A fitted model's guesses for materials that may not exist (not first-principles results)

Compound; Functional; Remark; Threshold voltage shift [V]
a-SiO2/a-HfO2 interface with Na–Sc oxide interlayer (cation ratio 75:25); ML-r2SCAN; "a learned potential made the glass; this method failed a lab check; the HfO2 is largely crystalline"; -1.31
a-SiO2/a-HfO2 interface with Ra–Sr oxide interlayer (cation ratio 50:50); ML-r2SCAN; "a learned potential made the glass; this method failed a lab check; the HfO2 is largely crystalline"; -1.20
amorphous SiO2/HfO2 with a mixed-oxide dipole layer (50% La, 50% V, 10.9×10¹⁴ cations/cm²); ML-r2SCAN; "a learned potential made the glass; this method failed a lab check; the HfO2 is largely crystalline"; -0.39
a-SiO2/a-HfO2 interface with Sc–Na oxide interlayer (cation ratio 50:50); ML-r2SCAN; "a learned potential made the glass; this method failed a lab check; the HfO2 is largely crystalline"; -0.96
amorphous SiO2/HfO2 with a dipole layer of Nb oxide (10.9×10¹⁴ cations/cm²); ML-r2SCAN; "a learned potential made the glass; this method failed a lab check; the HfO2 is largely crystalline"; -0.24
amorphous SiO2/HfO2 with a mixed-oxide dipole layer (50% Ag, 50% Y, 10.9×10¹⁴ cations/cm²); ML-r2SCAN; "a learned potential made the glass; this method failed a lab check; the HfO2 is largely crystalline"; -0.86
amorphous SiO2/HfO2 with an oxide layer of 50% Ba and 50% Bi; ML-r2SCAN; "a learned potential made the glass; this method failed a lab check; the HfO2 is largely crystalline"; -1.16
a-SiO2/a-HfO2 interface with Pb–Ag oxide interlayer (cation ratio 75:25); ML-r2SCAN; "a learned potential made the glass; this method failed a lab check; the HfO2 is largely crystalline"; -0.93